# Values estimated by a neural network for materials that may not exist (not calculations)

With ML-r2SCAN, we obtain for PtIr2Al10 (I-42m) a 12 component of the elastic stiffness tensor in Voigt notation of 96 GPa.
With ML-r2SCAN, we obtain for HfGa2Si (I4/mmm) an avg. Im ε_inter for λ from 800 to 2500 nm of 33.
Calculations on glassy germanium bismuth aluminum oxide (Bi/(Ge+Bi+Al) = 0.06, Al/(Ge+Bi+Al) = 0.03) with ML-r2SCAN+rVV10 (remark: a learned potential made the glass) yield a mean number of nearest neighbours around a cation of 4.1.
Calculations on the SiO2(001) (P4_12_12)/BaAgSb(10-10) interface with ML-r2SCAN+rVV10 yield an interfacial dipole of 2.6 eV.
Calculations on BaNiMo2O8 (R-3) (absolute temperature 300 K) with ML-r2SCAN+U yield a phononic part of the thermal conductivity of 1.6 W/mK.
Calculations on Ti2NbMo2 (I4/mmm) with ML-r2SCAN yield a 13 component of the elastic stiffness tensor in Voigt notation of 125 GPa.
Calculations on Al6Au5Ga (Immm) with ML-r2SCAN yield a product of resistivity and mean free path of 11 ×10⁻¹⁶ Ω m².
Calculations on Pb6FeO8 (Fm-3m) with ML-r2SCAN+U yield a θ_D (from mean phonon frequency) of 430 K.